# Neural-network predictions for real and hypothetical materials (not first-principles results)

With ML-HSE06 with spin–orbit coupling, we obtain for the Ga0.125Al0.875As–AlP0.1875As0.8125 heterointerface (substrate: GaAs(001)) (remark: this method failed a lab check) a CBM of AlAs0.8125P0.1875 relative to Al0.875Ga0.125As of -0.2 eV. With ML-HSE06 with spin–orbit coupling, we obtain for the indium arsenide–In0.75Al0.25As0.125P0.875 heterointerface (substrate: GaSb(001)) (remark: this method failed a lab check) a CBM of In0.75Al0.25As0.125P0.875 relative to InAs of 0.7 eV. Calculations on the aluminum nitride–In0.25Al0.5625Ga0.1875N heterointerface (substrate: AlN(0001)) with ML-HSE06 with spin–orbit coupling (remark: this method failed a lab check) yield a CBM of In0.25Al0.5625Ga0.1875N relative to AlN of -1.6 eV. With ML-HSE06 with spin–orbit coupling, we obtain for the cadmium selenide–Zn0.1875Cd0.8125S0.6875Se0.3125 heterointerface (substrate: InP(110)) (remark: this method failed a lab check) a CBM of Zn0.1875Cd0.8125S0.6875Se0.3125 relative to CdSe of 0.1 eV.